* ordered Mg0.5Cd0.5Te in P3m1, #156, Te interstitial, at the chemical potential limit most favorable to the defect: ML-r2SCAN+rVV10 with HSE06 band edges (remark: further charges may be stable) defect formation energy ΔH_D,q (q = +1, E_F = E_V) 1.25 eV
* ZnSiO3 in R3c, #161, substitutional Eu on the Zn site, at the chemical potential limit most favorable to the defect: ML-r2SCAN with HSE06 band edges (remark: further charges may be stable) defect formation energy ΔH_D,q (q = +1, E_F = E_V) -1.40 eV